glassy Ga–Y–Te (15 at.% Ga, 6 at.% Y and 79 at.% Te)
functional: ML-r2SCAN with HSE06's shift
remark: a learned potential made the glass; this method failed a lab check
predicted band gap energy by the Tauc method: 0.7 eV

BaH2 (space group Pnma)
functional: ML-r2SCAN
static dielectric constant: 11

Mo5P3 (space group I4/mcm)
functional: ML-r2SCAN
room-temperature resistivity: 68 μΩ-cm

2L-LaAsS4
functional: ML-r2SCAN+rVV10
remark: this method failed a lab check
work of adhesion (Wad): 0.26 J/m²

Pt2Si on BeTe(110)
functional: ML-r2SCAN
interface energy: 1.1 J/m²

amorphous Hf63Si22Cu15 oxide
functional: ML-r2SCAN with HSE06's shift
remark: a learned potential made the glass; this method failed a lab check
predicted band gap energy by the Tauc method: 4.7 eV

rhombohedral GaTa4Te8 (space group R3m), Ga-on-Te antisite defect
functional: ML-HSE06
remark: further charges may be stable
(0/-1) charge transition level above the VBM: 0.7 eV

BaIF5 (space group Cm)
functional: ML-PBE0
electronic contribution to the dielectric constant: 2.3

monoclinic Ba4Nb2O9 (space group P2_1/c), Fe substitutional on Nb, under the most favorable growth conditions for the defect
functional: ML-r2SCAN with HSE06 band edges
remark: further charges may be stable
formation energy with the Fermi level at midgap: 0.0 eV

single-layer zirconium trisulfide/Nb2CS2 interface
functional: ML-r2SCAN+rVV10
ideal work of separation (unrelaxed): 0.3 J/m²

BaSc2O2 (space group I4/mmm)
functional: ML-r2SCAN+rVV10
predicted VBM–CBM gap: 0.0 eV

Y2HfSnO6 (space group Fm-3m)
functional: ML-r2SCAN
electron effective mass: 0.6 m0